# Learned estimates of DFT results for materials that may not exist (not calculations)

| Formula | Symmetry | Functional | Valence-band spin-splitting strength α_v [eV Å] |
|---|---|---|---|
| Ba5 Ca1 Se6 | No. 12 | ML-r²SCAN + spin-orbit coupling | 0.0000 |
| As2 Cs4 O8 Pd1 | No. 2 | ML-r²SCAN + spin-orbit coupling | 0.0000 |
| B2 Cd1 O6 Ti1 | No. 148 | ML-r²SCAN + spin-orbit coupling | 0.0000 |
| KPa(PO4)2 | P-3 | ML-r²SCAN + spin-orbit coupling | 0.0000 |
| Ca1 Cs1 F7 Zr1 | No. 63 | ML-r²SCAN + spin-orbit coupling | 0.0000 |
| CaFeC2 | Cc | ML-r²SCAN + spin-orbit coupling | 0.0909 |
| Al1 In1 Se3 Te1 Zn1 | No. 1 | ML-r²SCAN + spin-orbit coupling | 0.1801 |
| BaH2SiP4O14 | P-1 | ML-r²SCAN + spin-orbit coupling | 0.0000 |
| FrScTe2 | P63/mmc | ML-r²SCAN + spin-orbit coupling | 0.0000 |
| Cl6 I1 Rb1 | No. 166 | ML-r²SCAN + spin-orbit coupling | 0.0000 |
| Au2 C4 Ca1 Ge3 N8 | No. 15 | ML-r²SCAN + spin-orbit coupling | 0.0000 |
| Ba2SnS4 | P21/m | ML-r²SCAN + spin-orbit coupling | 0.0000 |
| Rb2CaV2O7 | I4/mmm | ML-r²SCAN + spin-orbit coupling | 0.0000 |
| Cu3H24C9S2N4O12 | I-42d | ML-r²SCAN + spin-orbit coupling | 0.0035 |
| Hg1 I6 Sb2 | No. 162 | ML-r²SCAN + spin-orbit coupling | 0.0000 |
| MgAl2S2O2 | P1 | ML-r²SCAN + spin-orbit coupling | 0.0705 |
| tetrafluorogermane | No. 88 | ML-r²SCAN + spin-orbit coupling | 0.0000 |
| HgNp2Br6 | I-4m2 | ML-r²SCAN + spin-orbit coupling | 0.1192 |
| Ba3Sr3Y4H4O10 | Imm2 | ML-r²SCAN + spin-orbit coupling | 0.0800 |
| KLi6Re3Ge9S4Br26 | P-1 | ML-r²SCAN + spin-orbit coupling | 0.0000 |
| Cu1 La1 Te2 | No. 62 | ML-r²SCAN + spin-orbit coupling | 0.0000 |
| Al2 O6 Sr3 | No. 58 | ML-r²SCAN + spin-orbit coupling | 0.0000 |
| Nb1 O3 Rb2 | No. 2 | ML-r²SCAN + spin-orbit coupling | 0.0000 |
| Cl5 Sn1 Tl3 | No. 19 | ML-r²SCAN + spin-orbit coupling | 0.1039 |